Approximate values from a learned model for real and hypothetical materials:

We ran ML-DFT (r2SCAN) on the (001) surface of CsRa3O2 [P21/m] and found that its work function is 2.06 eV.